rhombohedral ordered GeTe0.5S0.5 (R3m); ML-r²SCAN and r²SCAN+rVV10; static dielectric constant 19
orthorhombic Ca3Ti2Be3SiO12 (Cmmm); ML-r2SCAN meta-GGA; effective mass of holes 2.7 m_0
amorphous Sn0.5Ga0.41Zn0.09O1.71; ML-r²SCAN+rVV10 (remark: a learned potential made the glass); energy of formation ΔEf -1.8 eV atom⁻¹
Sr16Hf15TeO48 (R3m); ML-HSE06 hybrid DFT; estimated electronic band gap 3.7 eV
rhombohedral RbYbS2 (R-3m); ML-HSE06 hybrid DFT; estimated electronic band gap 2.3 eV
monoclinic TlBi(CO3)2 (C2/c), for T = 300 K; ML-r2SCAN meta-GGA; lattice contribution to thermal conductivity in the isotopically pure limit 0.8 W/m·K
orthorhombic YHf2Si6 (Cmcm), (001) surface plane; an ML model of the study of adsorption in HSE06+D4 (starting from r²SCAN's structures); OH adsorption energy (HSE06+D4) -1.5 eV
AlGaP (Al content 37.5%)/AlGaP (Al content 93.75%) heterojunction on a (110) GaP substrate; ML-HSE06+SOC (remark: this method failed a lab check); conduction band lineup (Al0.9375Ga0.0625P measured from Al0.375Ga0.625P) -0.3 eV
orthorhombic CsMgScF6 (Imma), (101) surface plane, from the bulk band edges; ML-HSE06 hybrid DFT; ionization potential (IP) 9.5 eV
amorphous Sb44Ge16Se40; ML-HSE06 hybrid DFT (remark: a learned potential made the glass); estimated gap without tail states 1.4 eV
tetragonal CePdAl3; ML-r2SCAN meta-GGA; plasma energy 3.5 eV
trigonal Mn2Ga2Ir5Pt2Au5 (P-3m1), (01-11) surface plane; ML-r2SCAN meta-GGA; specific surface energy 1.6 J m-2
orthorhombic GdMgIn2 (Cmcm), (221) surface plane; ML-r2SCAN meta-GGA; electron work function 3.8 eV
orthorhombic Ag3SbSe4 (Pmn2_1), Cr_Sb center; ML-r²SCAN+rVV10 with HSE06 band edges (remark: further charges may be stable); (-1/0) charge transition level above the VBM 0.5 eV
amorphous Sr41Si40Ti19 oxynitride with 12% N; ML-HSE06 hybrid DFT (remark: a learned potential made the glass); estimated bandgap with tail states 4.0 eV
tetragonal Sc2Si2SnSb2Pd13 (I4/mmm); ML-HSE06 hybrid DFT; estimated electronic band gap 0.0 eV
Pu2ZrO6 (Pc), (010) surface; ML-r2SCAN meta-GGA; specific surface energy 1.2 J m-2
amorphous Bi0.48Zr0.31Nb0.21O1.86; ML-r2SCAN meta-GGA (remark: a learned potential made the glass); low-frequency dielectric constant 26
tetragonal Si4Ge9B2Se24O5 (P4/mmm); ML-r2SCAN meta-GGA; shear modulus μ 12 GPa
cubic BaAg14Sb12Mo4Pd6 (Im-3), (321) surface plane; ML-r2SCAN meta-GGA; electron work function 4.3 eV
In0.1875Al0.125Ga0.6875Sb/In0.25Al0.375Ga0.375Sb heterojunction on a (001) GaSb substrate; ML-HSE06+SOC (remark: this method failed a lab check); conduction band lineup (In0.25Al0.375Ga0.375Sb measured from In0.1875Al0.125Ga0.6875Sb) 0.2 eV
a-Ga2Si2S7/GaN gate stack; ML-r²SCAN with hybrid band edges (remark: a learned potential made the glass; this method failed a lab check); conduction band lineup (Ga2Si2S7 measured from GaN) 1.9 eV
hexagonal GaN (P6_3mc), H_i center; ML-r²SCAN with HSE06 band edges (remark: further charges may be stable); (0/+1) charge transition level above the VBM 2.9 eV
CdAlAsSe (P3m1), Se vacancy; ML-HSE06 hybrid DFT (remark: further charges may be stable); (-1/0) charge transition level above the VBM 1.9 eV